Neural-network predictions for possibly hypothetical materials.

Bi10SeS2 in P42/mmc, neutral Bi vacancy, Bi-rich by ML-r²SCAN+rVV10 -> formation energy 0.24 eV
BaCa2MgPt in #146, neutral vacant calcium site, at the Ca-rich extreme by ML-r²SCAN -> formation energy 1.39 eV
Ba3Mg2As2Te2 in #166, neutral vacant tellurium site, at the Te-rich extreme by ML-r²SCAN+rVV10 -> formation energy 4.49 eV
GeRuO4 in #11, neutral vacant oxygen site, at the O-rich extreme by ML-r²SCAN+U -> formation energy 3.42 eV
MgZr2Sc4H13 in #166, neutral vacant magnesium site, at the Mg-rich extreme by ML-r²SCAN -> formation energy 1.11 eV
Re2Nb2Ni2Sb3 in #65, neutral vacant nickel site, at the Ni-rich extreme by ML-r²SCAN -> formation energy 1.25 eV
ScRh3B in #221, neutral vacant scandium site, at the Sc-rich extreme by ML-r²SCAN -> formation energy 5.78 eV
Ir6Ge5B2 in P-62m, neutral B vacancy, B-rich by ML-r²SCAN -> formation energy 0.19 eV
Mn2Pt6Ni in #225, neutral vacant manganese site, at the Mn-rich extreme by ML-r²SCAN -> formation energy 2.70 eV
Y3PtZn3 in Imm2, neutral Pt vacancy, Pt-rich by ML-r²SCAN -> formation energy 2.94 eV
Ni2Pd4InCo in #166, neutral vacant indium site, at the In-rich extreme by ML-r²SCAN -> formation energy 2.20 eV
Li2CaThS4 in #10, neutral vacant sulfur site, at the S-rich extreme by ML-r²SCAN+rVV10 -> formation energy 4.78 eV
LuAu2Cu in #225, neutral vacant gold site, at the Au-rich extreme by ML-r²SCAN -> formation energy 0.88 eV
MgScNbN3 in #166, neutral vacant magnesium site, at the Mg-rich extreme by ML-r²SCAN -> formation energy 2.38 eV
CaSe2O6 in #162, neutral vacant oxygen site, at the O-rich extreme by ML-HSE06 -> formation energy 1.44 eV
PdGa2S4 in #13, neutral vacant palladium site, at the Pd-rich extreme by ML-r²SCAN+rVV10 -> formation energy 1.99 eV
Pr2Ni8P in #38, neutral vacant praseodymium site, at the Pr-rich extreme by ML-r²SCAN -> formation energy 3.98 eV
Bi2SrO4 in #130, neutral vacant oxygen site, at the O-rich extreme by ML-r²SCAN+rVV10 -> formation energy 3.52 eV
LuGaO3 in #167, neutral vacant oxygen site, at the O-rich extreme by ML-r²SCAN -> formation energy 5.65 eV
CePt2Sn2 in #47, neutral vacant platinum site, at the Pt-rich extreme by ML-r²SCAN -> formation energy 1.41 eV
HoPtAl in #62, neutral vacant holmium site, at the Ho-rich extreme by ML-r²SCAN -> formation energy 3.29 eV
Tl2Te3 in #44, neutral vacant thallium site, at the Tl-rich extreme by ML-r²SCAN -> formation energy 1.00 eV
LiBaBO3 in #174, neutral vacant oxygen site, at the O-rich extreme by ML-r²SCAN+U -> formation energy 6.47 eV
ZrSi3 in Cmcm, neutral Si vacancy, Si-rich by ML-r²SCAN -> formation energy 0.87 eV
Ba4LaAsS4 in I4/m, neutral La vacancy, La-rich by ML-r²SCAN+rVV10 -> formation energy 6.69 eV
CsBiO2 in C2/c, neutral O vacancy, O-rich by ML-r²SCAN -> formation energy 3.18 eV
CoSi2O5 in #12, neutral vacant oxygen site, at the O-rich extreme by ML-r²SCAN -> formation energy 5.21 eV
MgRh4Zn2Ge in #123, neutral vacant germanium site, at the Ge-rich extreme by ML-r²SCAN -> formation energy 3.85 eV
CaAg16Cd7Si8S32 in #8, neutral vacant silver site, at the Ag-rich extreme by ML-r²SCAN -> formation energy 0.68 eV
La2Zn2BN3 in #59, neutral vacant lanthanum site, at the La-rich extreme by ML-r²SCAN -> formation energy 4.11 eV
ordered CaAl0.5Ga3.5 in #115, neutral vacant gallium site, at the Ga-rich extreme by ML-r²SCAN -> formation energy 0.32 eV
HfTa8NbSi in C2/m, neutral Hf vacancy, Hf-rich by ML-r²SCAN -> formation energy 3.18 eV